Estimated by a model fitted to DFT

We ran estimated HSE06 on a complex of copper replacing a zinc atom and copper on the zinc site in zincite (ZnO) (remark: shallow levels aren't counted) and found that its transition level above valence band (+1/0) is 0.23 eV. We ran ML-estimated HSE06 on Ge substituting for C and Li on the C sublattice on neighbouring sites in 4H-SiC (space group P63mc) (remark: shallow levels aren't counted) and found that its transition level above valence band (0/-1) is 1.52 eV. We ran ML-predicted HSE on a defect pair of silicon replacing oxygen and a vanadium interstitial in cubic yttrium oxide (remark: shallow levels aren't counted) and found that its transition level (6+/3+) above E_v is 1.93 eV. When a complex of Mg in place of one Hf atom and W substituting for Hf in polar orthorhombic HfO2 is calculated with surrogate HSE06 (remark: shallow levels aren't counted), the ε(-6/-8) − E_V is 5.98 eV. When substitutional Sc on the Si site immediately neighbouring the Mn_Si substitutional defect in orthorhombic Si2N2O is calculated with ML-predicted HSE06 (remark: shallow levels aren't counted), the thermodynamic charge transition level (0/-1) from the valence band is 1.97 eV. When a cadmium atom occupying a zirconium site paired with a nitrogen atom at an interstitial site in monoclinic ZrO2 is calculated with ML-estimated HSE06 (remark: shallow levels aren't counted), the thermodynamic -3/-4 level above the valence band is 4.06 eV. We ran estimated HSE06 on the nearest-neighbour pair of S on the O sublattice and a single Ta atom replacing Al in α-Al2O3 (remark: shallow levels aren't counted) and found that its ε(-2/-3) − E_V is 7.95 eV. When a complex of yttrium at a silicon site and interstitial oxygen in α-quartz SiO2 is calculated with surrogate HSE06 (remark: shallow levels aren't counted), the transition level above valence band (+2/+1) is 0.69 eV. We ran ML-predicted HSE06 on the nearest-neighbour configuration of the Li_i defect and a single Ge atom replacing C in diamond (remark: shallow levels aren't counted) and found that its transition level above valence band (0/-1) is 4.25 eV. When Pd on Si's site next to interstitial N in silicon is calculated with ML-estimated HSE06 (remark: shallow levels aren't counted), the transition level above valence band (0/-1) is 0.75 eV. When a complex of Si replacing a La atom and Sn at a La site in A-type La2O3 is calculated with ML-HSE06 (remark: shallow levels aren't counted), the -2/-4 charge-state transition energy above the VBM is 4.84 eV. When the As_N-Li_Al pair in wurtzite AlN is calculated with surrogate HSE06 (remark: shallow levels aren't counted), the ε(+1/0) referenced to the valence band edge is 1.93 eV. We ran estimated HSE06 on a complex of an oxygen vacancy and an iron atom at an interstitial site in quartz-type GeO2 (remark: shallow levels aren't counted) and found that its ε(+3/+2) referenced to the valence band edge is 1.2 eV. We ran surrogate HSE06 on substitutional Mg on the Si site and one C atom in place of a host Si atom on neighbouring sites in β-Si3N4 (space group P63/m) (remark: shallow levels aren't counted) and found that its thermodynamic charge transition level (+1/0) from the valence band is 0.38 eV. We ran ML-predicted HSE06 on gallium replacing a magnesium atom next to tin on the magnesium site in rock-salt MgO (remark: shallow levels aren't counted) and found that its transition level above valence band (+1/-1) is 5.56 eV. When the nearest-neighbour pair of Cl substituting for N and the B-on-Ga substitution in wurtzite GaN (space group P63mc) is calculated with ML-estimated HSE06 (remark: shallow levels aren't counted), the E(+2/0) − E_VBM is 2.94 eV.